compound & symmetry & case & theory & remark & result \\
\hline
BaBe2Si2O7 & Pmn21 & Al on Si's site & ML-r2SCAN with HSE06 band edges & further charges may be stable & (1+/0) donor level above the valence band 0.6 eV \\
CuPtYCa & Amm2 & - & ML-r2SCAN meta-GGA & - & predicted VBM–CBM gap 0.0 eV \\
SnCu$_{4}$Zr & F$\bar{4}$3m & Zr–Sn exchange defect, charge: 0 & ML-r2SCAN meta-GGA & - & formation energy of a close antisite pair 0.4 eV \\
PdCsNO$_{5}$ & Pbca & - & ML-r2SCAN meta-GGA & without LO-TO splitting & maximum zone-center phonon frequency (no LO-TO splitting) 1325 1/cm \\
(010) YSr$_{7}$Ge$_{2}$S$_{4}$ surface & P1 & - & ML-r2SCAN+rVV10 & - & E$_{surf}$ 0.6 J/m^2 \\
Al$_{2}$Si$_{2}$O$_{7}$ & P2$_{1}$/c & Si vacancy defect, in the growth regime where the defect forms most readily & ML-r2SCAN with HSE06 band edges & further charges may be stable & energy of defect formation with the Fermi level at the gap centre 6.4 eV \\
C$_{2}$H$_{9}$B$_{7}$Sb$_{2}$ & Pna2$_{1}$ & C interstitial & ML-r2SCAN with HSE06 band edges & further charges may be stable & (1+/0) donor level above the valence band 0.6 eV \\
In0.5625Al0.125Ga0.3125As/In0.3125Al0.6875As on Al0.9375Ga0.0625As(110) & - & - & ML-HSE06 + spin-orbit coupling & this method failed a lab check & VBO (In$_{0.5625}$Al$_{0.125}$Ga$_{0.3125}$As relative to In$_{0.3125}$Al$_{0.6875}$As) 0.4 eV \\